Surrogate-model predictions

monoclinic HfO2, Sn_Hf-H_i complex by surrogate HSE06 (remark: shallow levels aren't counted) -> (-1/-3) level measured from the valence band maximum 4.81 eV
3C-SiC, Mg replacing a C atom paired with interstitial N by estimated HSE06 (remark: shallow levels aren't counted) -> transition level above valence band (+2/+1) 0.57 eV
hafnon, HfSiO4, Nb occupying one Hf site immediately neighbouring an extra Na atom between lattice sites by ML-estimated HSE06 (remark: shallow levels aren't counted) -> transition level above valence band (+1/0) 4.49 eV
cassiterite (SnO2), complex of a Na atom occupying a Sn site and interstitial H by ML-estimated HSE06 (remark: shallow levels aren't counted) -> (-1/-2) level measured from the valence band maximum 1.3 eV
diamond (C), nearest-neighbour configuration of O occupying one C site and the W_C substitutional defect by estimated HSE06 (remark: shallow levels aren't counted) -> position of the 0/-1 level above the VBM 3.77 eV
monoclinic ZrO2 in P21/c, W on the Zr sublattice immediately neighbouring Ge at a site normally held by Zr by ML-estimated HSE06 (remark: shallow levels aren't counted) -> transition level above valence band (-2/-3) 5.12 eV
α-quartz SiO2, Zr_Si substitutional defect adjacent to Sb occupying one Si site by surrogate HSE06 (remark: shallow levels aren't counted) -> transition level above valence band (+1/-1) 4.53 eV
zinc-blende ZnSe, nearest-neighbor pair of an extra, interstitial nickel atom and fluorine replacing a selenium atom by ML-estimated HSE06 (remark: shallow levels aren't counted) -> location of ε(+2/+1) above the valence band edge 0.5 eV
orthorhombic Si2N2O, Ti substituting for Si beside P substituting for Si by ML-HSE06 (remark: shallow levels aren't counted) -> transition level above valence band (-1/-2) 5.33 eV
ZB GaAs, Be at an interstitial site and a single In atom replacing Ga on neighbouring sites by ML-predicted HSE06 (remark: shallow levels aren't counted) -> transition level above valence band (+2/0) 1.02 eV
germanium, Te substituting for Ge beside F on the Ge site by estimated HSE06 (remark: shallow levels aren't counted) -> transition level above valence band (+1/0) 0.65 eV
Hf0.5Zr0.5O2 in hafnia's polar orthorhombic form, with Hf and Zr in alternate (001) planes, Ga replacing a Hf atom paired with an extra, interstitial H atom by surrogate HSE06 (remark: shallow levels aren't counted) -> transition level above valence band (0/-2) 4.23 eV